None of the values below was calculated or measured; each is a machine-learned estimate of what the named method would yield. Some random noise has been added.

The ML-predicted r2SCAN+rVV10 functional places the interfacial work of separation (both surfaces relaxed, impurity retained by the one that binds it more strongly) for the Rh(001)/4H-type SiC(10-10) boundary decorated with O at a coverage of 0.23 ML (remark: this method failed its lab check) at about 3.34 J/m2.
The ML-predicted r2SCAN+rVV10 value of the work of separation after relaxation for paratellurite-type TeO2(101) coated with Ti(0001), with Mn at 7.0 atoms per nm² at the boundary (remark: this method failed a lab check: a work of adhesion's change between two substrates) is 4.9 J/m2.
We consider Pb(001) on molybdenum disilicide-type WSi2(110) with 11.3 Cl atoms per square nanometre where the two meet (remark: this method has passed no lab check, and failed one on pairs that react), for which the ML-predicted r2SCAN+rVV10 relaxed work of separation is 0.9 J/m².
We consider the Ag(111)-on-Ti2N(101) (anti-rutile structure) interface carrying Cl at an areal density of 6.2 nm^-2 (remark: this method has passed no lab check, and failed one on pairs that react), for which the ML-predicted r2SCAN+rVV10 relaxed work of separation (cost per unit area of detaching the film, with the impurity on the more favourable face) is about 0.5 J/m2.
Method: ML-predicted r2SCAN+rVV10; property: relaxed separation energy per unit area; structure: the Cu(111)/cuprite-type Cu2O(111) boundary decorated with 11.8 O atoms per square nanometre (remark: this method failed a lab check: a work of adhesion's change between two substrates); value: about 1.6 J/m².
At the ML-predicted r2SCAN+rVV10 level, the relaxed work of separation (impurity left on the energetically preferred surface) for the Nb(110)/YF3(010) (β-YF3 structure) interface with 0.58 ML of O (remark: this method failed a lab check: a work of adhesion's change between two substrates) is 0.72 J/m2.
For a system consisting of a layer of Ni(001) on a substrate of corundum-type Al2O3(11-20) with P at 7.0 atoms per nm² sandwiched between them (remark: this method failed a lab check: a work of adhesion's change between two substrates), the ML-predicted r2SCAN+rVV10 relaxed separation work is 0.85 J/m2.
The relaxed work of separation (cost per unit area of detaching the film, with the impurity on the more favourable face) obtained with ML-predicted r2SCAN+rVV10 for the interface between In(101) and ZrO2(210) (polar orthorhombic hafnia structure) containing a sheet density of 1.1e15 B atoms per cm² (remark: this method failed a lab check: a work of adhesion's change between two substrates) is about 0.4 J/m2.
At the ML-predicted r2SCAN level, the relaxed work of separation (cost per unit area of detaching the film, with the impurity on the more favourable face) for anti-rutile-type Ti2N(110) coated with Cd(0001), with H at a coverage of 1.57 ML at the boundary (remark: not checked against measurements) is 0.8 J/m².
The table lists the ML-predicted r2SCAN+rVV10 relaxed adhesion energy (work per area to split the interface, minimized over which surface keeps the impurity) for Ni(001) on tetragonal zirconia-type ZrO2(101) with 12.1 C atoms per square nanometre trapped beneath the film (remark: this method failed a lab check: a work of adhesion's change between two substrates) as 0.5 J/m2.
Here the relaxed separation work (lower of the values for leaving the impurity on the film or on the substrate) for the Sc(0001)/MgAl2O4(001) (spinel structure) interface after the addition of O at 11.5 atoms per nm² (remark: not checked against measurements) is given by ML-predicted r2SCAN as about 1.4 J/m².
Estimated relaxed separation energy per unit area for a film of Sn(100) on YF3(010) (β-YF3 structure) with Mn impurities at 1.4e15 cm⁻² at the interface (remark: this method failed a lab check: a work of adhesion's change between two substrates) (ML-predicted r2SCAN+rVV10): 0.8 J/m2.
Q: What is the ML-predicted r2SCAN+rVV10 interfacial work of separation (both surfaces relaxed, impurity retained by the one that binds it more strongly) for Au(111) on Ni2Si(210) (Co2Si structure) with 5.6e14 N atoms per square centimetre trapped beneath the film (remark: this method has passed no lab check, and failed one on pairs that react)? A: about 1.6 J/m².
The short answer is that the ML-predicted r2SCAN+rVV10 work of separation (relaxed separated slabs minus the joined interface, per unit area, with the impurity on its preferred side) for AgMg(110) on rhombohedral MoB2-type MoB2(10-14) with B at a coverage of 0.17 ML between them (remark: this method has passed no lab check, and failed one on pairs that react) is 2.6 J/m².
